Formula; Functional; Remark; Result
amorphous In57Hf22Sn21 oxide; ML-r2SCAN+rVV10; a learned potential made the glass; density 7.4 g/cm³
amorphous SiO2/HfO2 with an oxide layer of 75% Ce and 25% P; ML-r2SCAN; "a learned potential made the glass; this method failed a lab check; the HfO2 is largely crystalline"; threshold shift -0.56 V